Rough figures, taken from calculations and perturbed at random.

[approximate dielectric-dependent hybrid+SOC] The valence band offset ΔE_v (positive if lower in CaZr0.75Ti0.25O3) for SrZr0.5Ti0.5O3/CaZr0.75Ti0.25O3 on SrTiO3(001) is 0.2 eV.
We consider the Al0.5Ga0.5N–Al0.25Ga0.75N heterointerface on a (0001) Al0.5Ga0.5N substrate (remark: this method failed a lab check: barrier for holes), for which the approximate HSE06+SOC valence band offset ΔE_v (positive if lower in Al0.25Ga0.75N) is -0.16 eV.
Estimated valence band offset ΔE_v (positive if lower in SrGeO3) for the AgTaO3–SrGeO3 heterointerface on a (001) SrTiO3 substrate (approximate dielectric-dependent hybrid+SOC): 0.47 eV.
Turning to the GaAs–Al0.75Ga0.25As0.5P0.5 heterointerface on a (110) GaAs substrate, the approximate HSE06+SOC valence band offset ΔE_v (positive if lower in Al0.75Ga0.25As0.5P0.5) amounts to 0.80 eV.
Approximate HSE06+SOC puts the valence band offset ΔE_v (positive if lower in In0.75Ga0.25As0.3125P0.6875) for the In0.4375Al0.0625Ga0.5As–In0.75Ga0.25As0.3125P0.6875 heterointerface on a (001) InP substrate at about 0.08 eV.
With the approximate HSE06+SOC functional, the valence band offset ΔE_v (positive if lower in Al0.875Ga0.125As0.8125P0.1875) for the GaP–Al0.875Ga0.125As0.8125P0.1875 heterointerface on a (001) GaP substrate works out to -0.2 eV.
In the case of the In0.4375Ga0.5625As–GaAs0.625Sb0.375 heterointerface on a (001) InP substrate, the valence band offset ΔE_v (positive if lower in GaAs0.625Sb0.375) from approximate HSE06+SOC is -0.3 eV.
The valence band offset ΔE_v (positive if lower in InAs0.75Sb0.25) obtained with approximate HSE06+SOC for Al0.875Ga0.125Sb/InAs0.75Sb0.25 on Al0.875Ga0.125Sb(001) is about -0.18 eV.
